Properties predicted by machine learning for known or invented materials (not first-principles results).

| compound | space group | system | theory | remark | result |
|---|---|---|---|---|---|
| Ba$_6$PoO$_8$ | Fm$\bar{3}$m | - | ML-hybrid DFT (HSE06) | - | predicted minimum direct band gap 3.25 eV |
| Zn$_{30.4}$Ba$_{7.8}$Ge$_{7.8}$O$_{53.9}$ glass | - | - | ML-r2SCAN+rVV10 | a learned potential made the glass | average number of nearest neighbors per cation 4.64 |
| BaCuGaF6 | P1 | - | ML-r2SCAN shifted to the HSE06 gap | - | birefringence Δn at long wavelengths 0.027 |
| Te3H2Se2O7 | R3m | - | ML-r2SCAN+rVV10 | - | maximum phonon wavenumber 2970 cm^-1 |
| AgAlOS | P4/nmm | - | ML-DFT (r2SCAN) | - | reflectance in the transparent region below the gap 0.179 |
| tin(100)/Sr$_2$Nb$_5$O$_9$(001) interface | - | - | ML-r2SCAN+rVV10 | - | work function difference (Sn minus Sr$_2$Nb$_5$O$_9$) 1.64 eV |
| Ta$_7$Mn$_4$Cr$_7$Fe$_5$Co$_{14}$ | P3m1 | - | ML-DFT (r2SCAN) | - | interband part of Im ε(ω) at a photon energy of 0.75 eV 52 |
| Ga$_2$MnFe$_3$ | P6$_3$/mmc | - | ML-DFT (r2SCAN) | - | ρλ along the most favorable axis 12.5 ×10⁻¹⁶ Ω m² |
| Ag$_2$HgMnSe$_2$S$_2$ | Fmm2 | - | ML-r2SCAN+rVV10 | - | visible light transmission (VLT) through a 10 nm film 65.2 % |
| Cu2ScTe3 | Cc | - | ML-r2SCAN+rVV10 | - | mean sound speed 1.76 km s⁻¹ |
| CsSb$_2$S$_4$ | P$\bar{1}$ | - | an ML model of an independent-particle absorption spectrum (r2SCAN+rVV10, shifted to HSE06's gap) | - | double refraction for 589 nm light 0.62 |
| Na4As2Se6 | C2/m | - | ML-DFT (r2SCAN) | - | wavenumber of the highest-lying longitudinal polar phonon 304 cm^-1 |
| K$_2$LaAcO$_4$ | P2/m | at 300 K | ML-DFT (r2SCAN) | - | C$_V$ 1.93 MJ/(m³ K) |
| Ho$_6$SO$_{12}$ | R$\bar{3}$ | - | ML-hybrid DFT (HSE06) | 4f levels left out | predicted band gap with SOC 4.75 eV |
| SiGe(110) covered by Nb$_3$Pb | - | - | ML-r2SCAN with HSE06 band edges | this method failed a lab check | Φ$_{Bp}$ 0.42 eV |
| Co$_3$H$_6$IN$_3$S$_2$ | C2/c | - | ML-r2SCAN+rVV10 | - | formation enthalpy with spin-orbit coupling -0.28 eV per atom |